- CaPdGeO6 (space group P-31c): ML-DFT-r2SCAN elastic modulus c12 123 GPa
- silver scandium molybdenum oxide AgScMo2O8 (space group No. 164): ML-DFT-r2SCAN elastic modulus c12 67 GPa
- ZrP4Ga (space group No. 216): ML-DFT-r2SCAN elastic modulus c12 66 GPa
- titanium rhenium boride TiReB4 (space group No. 166): ML-DFT-r2SCAN elastic modulus c12 143 GPa
- zirconium scandium silicide ZrScSi (space group No. 139): ML-DFT-r2SCAN elastic modulus c12 92 GPa
- intermetallic Mg3Al12Cu3Ag7 (space group No. 87): ML-DFT-r2SCAN elastic modulus c12 70 GPa
- barium vanadium oxide BaV4O10 (space group No. 1): ML-r²SCAN+U elastic modulus c12 60 GPa
- Dy3MgZn8PPt4 (space group No. 139): ML-DFT-r2SCAN elastic modulus c12 87 GPa
- magnesium gallium nitride Mg8Ga2N (space group No. 71): ML-DFT-r2SCAN elastic modulus c12 36 GPa
- In3Ag3Se2S4 (space group Cm): ML-DFT-r2SCAN elastic modulus c12 36 GPa
- intermetallic NbLa4Ag (space group No. 216): ML-DFT-r2SCAN elastic modulus c12 35 GPa
- scandium rhodium silicide Sc2Rh3Si5 (space group No. 15): ML-DFT-r2SCAN elastic modulus c12 122 GPa
- TiIn2 (space group I41/amd): ML-DFT-r2SCAN elastic modulus c12 61 GPa
- intermetallic Ni2Pt3Zn3 (space group No. 71): ML-DFT-r2SCAN elastic modulus c12 170 GPa
- Sr7CaZnAg4Pd7 (space group Immm): ML-DFT-r2SCAN elastic modulus c12 39 GPa
- intermetallic Ba2Cu3 (space group No. 71): ML-DFT-r2SCAN elastic modulus c12 24 GPa
- intermetallic LaIr2Al5 (space group No. 6): ML-DFT-r2SCAN elastic modulus c12 71 GPa
- intermetallic MgTaPd2 (space group No. 123): ML-DFT-r2SCAN elastic modulus c12 75 GPa
- hafnium scandium thallium carbide HfScTlC (space group No. 186): ML-DFT-r2SCAN elastic modulus c12 64 GPa
- Os5Mo (space group P-1): ML-DFT-r2SCAN elastic modulus c12 220 GPa
- Ta2Zn (space group R3): ML-DFT-r2SCAN elastic modulus c12 141 GPa
- cadmium scandium sulfide Cd3Sc2S7 (space group No. 36): ML-r²SCAN+U elastic modulus c12 51 GPa
- intermetallic Ir3Al2Co2 (space group No. 65): ML-DFT-r2SCAN elastic modulus c12 158 GPa
- intermetallic AgIr2Pt11 (space group No. 140): ML-DFT-r2SCAN elastic modulus c12 222 GPa
- Sc2FeAl4Zn2 (space group I4/mmm): ML-DFT-r2SCAN elastic modulus c12 50 GPa
- Ba2PuTlCo2F16 (space group No. 2): ML-r²SCAN+U elastic modulus c12 35 GPa
- C7H6CuN5 (space group No. 4): ML-r²SCAN+rVV10 elastic modulus c12 14 GPa
- intermetallic Ta5Mo4 (space group No. 139): ML-DFT-r2SCAN elastic modulus c12 163 GPa
- Sr2NiAgRu2Rh5 (space group I4mm): ML-DFT-r2SCAN elastic modulus c12 97 GPa
- Zr6TiAl (space group P-6m2): ML-DFT-r2SCAN elastic modulus c12 78 GPa
- Ni5SiS2 (space group No. 139): ML-r²SCAN+rVV10 elastic modulus c12 56 GPa
- cesium manganese fluoride CsMnF3 (space group No. 221): ML-r²SCAN+U elastic modulus c12 47 GPa